amorphous HfO$_2$-Ta$_2$O$_5$-ZrO$_2$ (molar ratio 90.4:6.4:3.2); ML-r2SCAN+rVV10 (remark: a learned potential made the glass); mass per unit volume: 9.24 g cm⁻³